Estimates, from a fitted model

Columns: ML-estimated band gap [electron volts]; ML-estimated bulk modulus B [GPa]; ML-estimated Youngs modulus [gigapascals]; ML-estimated high-frequency permittivity
KHf3AgF6: 1.60 90 98 4.50
Cd2Cu2Bi2Se7: 0.79 41 42.9 11.0
K2PdI4: 1.32 11 14.2 3.62
SrHgGeS4: 3.01 41 49.9 5.5
Al2ScF9: 10.06 80 151 1.87
Fe1.04Te0.92Se0.08 (#129): 0.49 32 48.4 13.1
Sc(CuS)3: 1.14 80 98 9.4
Zn0.22Cd0.78Se: 1.82 55 48.4 6.2
Ba3As2In6SO18: 3.64 90 95 3.43
Zn2SbP3: 1.41 63 99 10.2
Bi0.46Sb1.54Se2.76S0.24: 1.00 34 38.5 16.3
NiP4: 0.40 120 191 16.8
MnCr0.95P0.05AsO4: 2.57 100 114 4.09
Ge0.35TePb0.65: 0.42 36 48.1 28.8
LiTiAg3Te4: 1.36 27 27.1 7.1
Dy(NaO)3: 4.54 73 101 2.94
K2Hg3Se4: 1.86 24 29.6 6.2
In0.9Ga1.1HgSe4: 1.75 37 48.5 7.5
KY(Te2O5)2: 3.70 37 54 3.95
GeSb: 0.63 41 59 19.3
NbN2: 1.46 340 486 14.3
Al0.06Ga0.94As: 1.49 74 110 10.7
SrBr2(H2O)2: 6.02 26 32.6 2.92
Cs3Cd2Cl6.99Br0.01: 4.71 24 26.9 2.90
PRhS: 1.38 170 271 14.5
ZrHgN2: 1.94 140 134 8.4
K0.16SeTl1.84 (#164): 0.65 18 21.7 11.8
Ni(CO)2: 2.62 53 74 3.71
K2Mg3Al2S7: 4.44 35 43.2 3.76
Tl5Nb2S4Cl8.55I0.45: 1.92 21 26.0 4.90
Ni0.85Ta0.1V1.9Se4: 0.34 80 99 16.5
KNa4Ge6Sb5S22: 2.26 22 29.6 5.8